MgInVO₄ (210) (space group P4₁22)
functional: ML-r²SCAN
ionization potential: 4.05 eV

GaGe₂ (space group I4/mmm), Ge hopping between interstitial positions, path: the easiest
functional: ML-r²SCAN on a learned potential's paths
E_mig: 0.13 eV

Au₂Bi/Si(111) contact
functional: ML-r²SCAN
interfacial energy σ: 0.28 J m⁻²

Tc (space group P63/mmc), dilute P solute
functional: ML-r²SCAN
solution energy relative to the elemental solute: -0.48 eV

KY₂TlW₄O₁₆ (space group P1), temp. 300 K
functional: ML-r²SCAN
isotope-pure lattice thermal conductivity (LTC): 1.27 W m⁻¹ K⁻¹

trigonal Ho₂O₂Se(0001)/orthorhombic InGaN₂(010) [wurtzite (10-10)] heterojunction
functional: ML-r²SCAN+rVV10 with HSE06 band edges
remark: 4f levels left out
valence band offset of the film with respect to the substrate: 0.52 eV

Rb₈Si₃GeS₁₂ (space group C2/m), neutral S vacancy, in the sulfur-rich limit
functional: ML-r²SCANh
defect formation enthalpy ΔHf: 1.84 eV

Li₃GaO₄ (space group P2₁2₁2₁)
functional: ML-r²SCAN+U and HSE06
static dielectric constant: 7.0